Machine-learning estimates, not calculations

The Fe interstitial with Ca on the Hf sublattice as its nearest neighbour in monoclinic HfO2 in P21/c was studied in surrogate HSE06 (remark: shallow levels aren't counted), where its transition level above valence band (+2/+1) equals 1.15 eV.

Aluminum substituting for gallium next to a lanthanum atom occupying a gallium site in wurtzite GaN in P63mc was studied in estimated HSE06 (remark: shallow levels aren't counted), where its +1/0 ionization level above the VBM equals 0.22 eV.